Machine-learning estimates, not calculations

When P6/mmm BaAg5(0001) on top of P42/nmc HfO2(100) is calculated with estimated r²SCAN+rVV10 (remark: this method failed a lab check: work of separation), the work of separation per unit area is 1.3 J/m2.
When P4/mmm PdHg(111) on P63/mmc InSe(0001) is calculated with estimated r²SCAN+rVV10 (remark: this method failed a lab check: work of separation), the work of separation per unit area is 0.75 J/m2.
When Fm-3m Cu(111) on I4/mcm Zr2Si(001) is calculated with estimated r²SCAN+rVV10, the work of separation per unit area is 3.35 J/m2.
When Fe(110) bonded to YTaO4(010) (M′-fergusonite type) is calculated with estimated r²SCAN+rVV10 (remark: this method failed a lab check: a work of adhesion's change between two substrates), the interface separation energy is 1.09 J/m2.
When Pa-3 PtAs2(100) on top of Pm-3m Na3OCl(100) is calculated with estimated r²SCAN+rVV10, the work of separation per unit area is 1.43 J/m2.
We ran estimated r²SCAN+rVV10 on P63/mmc NiSb(10-10) on top of Pnma Sb2S3(101) (remark: this method failed a lab check: work of separation) and found that its work of separation per unit area is 0.59 J/m2.
We ran estimated r²SCAN+rVV10 on P63/mmc V2AlC(0001) on top of Fm-3m Al(100) and found that its work of separation per unit area is 4.29 J/m2.
When I4/mmm Sm2O2Te(103) on top of Pnnm CaCl2(110) is calculated with estimated r²SCAN+rVV10, the work of separation per unit area is 0.73 J/m2.